Machine-learning estimates for known or invented materials (not first-principles results).

With ML-r2SCAN meta-GGA, we obtain for non-crystalline B₆₅Si₃₅ (remark: a learned potential made the glass) a formation energy of 0.19 eV/atom.
Calculations on KNa2Pr6Nb3O18 (P-421c) with ML-r2SCAN meta-GGA yield a static permittivity of 17.7.
Calculations on LaIr2 on GaN(000-1) with ML-r2SCAN meta-GGA yield an interface energy of 1.24 J/m².
Calculations on a single boron impurity atom in tetragonal cobalt (I4/mmm) with ML-r2SCAN meta-GGA yield a heat of solution from its element of 0.22 eV.
Calculations on tetragonal CuHf₂MoO₈ (I4̄2m) with ML-r2SCAN meta-GGA yield an electronic permittivity by r2SCAN of 5.41.
Calculations on triclinic Lu₇InSb₂₄O₇₂ (P1) with ML-HSE06 hybrid DFT yield an estimated band gap of 3.20 eV.
With ML-r²SCAN+U, we obtain for monoclinic Sr₂VF₆ (P2₁/c) a bulk modulus of 49.3 GPa.
Calculations on a neutral vacant N site (Va_N) in trigonal MgZn₂N₂ (P3̄m1) (nitrogen-rich environment) with ML-r2SCAN meta-GGA yield a defect formation energy of 1.14 eV.
With an ML model of a dielectric-dependent hybrid + spin-orbit coupling, we obtain for Sr0.5Ca0.5TiO3/KTa0.5Nb0.5O3 on LSAT(001) (remark: this method failed a lab check) an electron barrier from the first layer into the second of -0.58 eV.
With ML-HSE06 hybrid DFT, we obtain for orthorhombic InGa₂Co₃S₉ (Cmc2₁) an electronic permittivity of 8.1.
Calculations on trigonal La₃BeAl₄Au₈ (P3̄m1) with ML-r2SCAN meta-GGA (remark: without LO-TO splitting) yield a top optical phonon of 349 cm-1.
Calculations on monoclinic Tl₃Ba₂USe₆ (C2/m) with ML-r2SCAN meta-GGA yield an electronic permittivity by r2SCAN of 7.06.
With ML-r2SCAN meta-GGA, we obtain for monoclinic La₃BiTm₄O₁₂ (Pm) (temp. 300 K) an isotopically pure lattice thermal conductivity of 2.04 W/(m K).
Calculations on the (011) surface of FeRh3Ir (P21/m) with ML-r2SCAN meta-GGA yield a surface energy of 2.50 J/m2.
Calculations on the cubic strontium titanate (100)/cubic aluminum phosphide (100) interface with ML-r²SCAN+rVV10 with HSE06 band edges yield a valence offset (film less substrate) of -2.14 eV.
Calculations on a vacant Si site (Va_Si) in hexagonal BaRuSi₃O₉ (P6̄c2) with ML-r²SCAN with HSE06 band edges (remark: further charges may be stable) yield a transition level above valence band (0/-1) of 1.22 eV.
Calculations on the monoclinic SrBi₂O₄ (100)/orthorhombic antimony trisulfide (100) interface with ML-r²SCAN+rVV10 with HSE06 band edges yield a valence offset (film less substrate) of -0.27 eV.
Calculations on rhombohedral Na₃LiFeH₆ (R3̄m) with ML-r2SCAN meta-GGA yield a hole mass of 23.9 m_e.
With ML-r²SCAN+rVV10, we obtain for non-crystalline (SiO₂)₀.₅₀₇(Y₂O₃)₀.₂₃₁(La₂O₃)₀.₁₃₄(Ta₂O₅)₀.₁₂₇ (remark: a learned potential made the glass) a formation energy of -3.43 eV/atom.
Calculations on the (001) surface of Y2VO4(PO4) (P1) with ML-r2SCAN meta-GGA yield an ionization energy of 7.61 eV.
With ML-r²SCAN with HSE06 band edges, we obtain for the Ca₂In/indium arsenide (001) contact (remark: this method failed a lab check) an electron barrier of -0.74 eV.
Calculations on non-crystalline Si₀.₅Al₀.₅O₁.₄₃N₀.₂₁ with an ML model of a learned potential yield a density of 2.64 g/cm³.
With ML-r²SCAN+rVV10, we obtain for non-crystalline (Al₂O₃)₀.₄₅₂(GeO₂)₀.₄₁₃(Ta₂O₅)₀.₁₃₅ (remark: a learned potential made the glass) a density of 4.59 g/cm³.
With ML-r2SCAN meta-GGA, we obtain for hexagonal YNi₂In₃ (P6/mmm) a shear modulus of 50 GPa.
With ML-r2SCAN meta-GGA, we obtain for a dilute Rh solute in Al (Fm-3m) a heat of solution from its element of -2.19 eV.
Calculations on trigonal Ga₇AsSe₄S₅(112̄0) surface (P3m1) with ML-r2SCAN meta-GGA yield a surface energy of 0.54 J/m2.
With ML-r²SCAN+rVV10 with HSE06 band edges, we obtain for the cubic lead sulfide (100)/tetragonal barium titanate (100) interface a valence offset (film less substrate) of 2.61 eV.
With ML-r²SCAN+rVV10, we obtain for a neutral vacant Te site (Va_Te) in trigonal Ca₉Bi₂Te₆ (P3̄m1) (tellurium-rich environment) a defect formation energy of 4.47 eV.
With ML-r²SCAN+rVV10 with HSE06 band edges, we obtain for cubic RuGe (100) contacted by hexagonal palladium monotelluride (101̄0) (remark: this method failed a lab check) an electron barrier of 0.41 eV.
Calculations on tetragonal Nb₃AuZn(1 1 2) surface (I4mm) with ML-r²SCAN+rVV10 yield a surface energy of 2.28 J/m2.
With ML-r2SCAN meta-GGA, we obtain for monoclinic RbTlZnGeTe₄ (C2/c) (temperature: 300) a mean lattice thermal conductivity with one isotope of each element at 300 K by the Boltzmann equation in r2SCAN of 0.247 W/(m K).
With ML-HSE06 + spin-orbit coupling, we obtain for the indium nitride/In₀.₁₂₅Al₀.₇₅Ga₀.₁₂₅N heterojunction (substrate: GaN(0001)) (remark: this method failed a lab check) an electron barrier from the first layer into the second of 1.72 eV.